Neural-network predictions for possibly hypothetical materials:

Calculations on the interface between Al (111) and BaO (110) (rock salt structure) with ML-r2SCAN+rVV10 with HSE06 band edges yield an n-type Schottky barrier of 0.07 eV.
Calculations on CaNb2O6 (010) (Pbcn) on top of MoSe2 (0001) (P63/mmc) with ML-r2SCAN+rVV10 with HSE06 band edges yield a valence band lineup (CaNb2O6 measured from MoSe2) of -3.09 eV.
Calculations on TiCoGeRu9 in P-4m2 with ML-DFT-r2SCAN yield a modulus of rigidity (G) of 126 GPa.
With ML-r2SCAN with hybrid band edges, we obtain for an amorphous Ta0.7Dy0.3O2.2 gate dielectric on 4H-SiC (remark: a learned potential made the glass; this method failed a lab check; 4f levels left out) a conduction band offset (Ta0.7Dy0.3O2.2 relative to 4H-SiC) of 0.32 eV.